Wherever a method is named below, the value is a machine-learned estimate of what it would give, not a calculation or measurement. Some random noise has been added.

If ML-HSE is used for a complex of niobium substituting for silicon and vanadium substituting for silicon in zinc-blende Si0.5Ge0.5 (long-range-ordered alloy), the resulting binding energy of the complex (neutral defects, energy cost of separating the pair) is 0.4 eV.
[ML-HSE] The binding energy (positive if they attract) (between neutral defects) for the Li–vacancy complex (Li(Si)–Va(C)) in 4H-silicon carbide (#186) is 4.7 eV.
Modelling interstitial Cr next to interstitial W in zinc-blende SiGe (F-43m, an ordered alloy) with ML-HSE, one finds that the complex binding energy (neutral pair from neutral constituents, energy released on pairing) is about 0.97 eV.
For the Ni(001)/Ta-terminated TaN(0001) (ε-TaN type) boundary decorated with an amount of titanium equivalent to 2/3 ML (remark: this method has passed no lab check, and failed one on pairs that react), the relaxed interfacial work of separation expected from ML-r2SCAN+rVV10 is 4.56 J/m².
If you need the Eb (> 0 is attractive) for neutral pair from neutral constituents for the Zn-F pair (ZnLa–FO) in hexagonal La2O3 (P-3m1, no. 164), ML-HSE gives 4.37 eV.
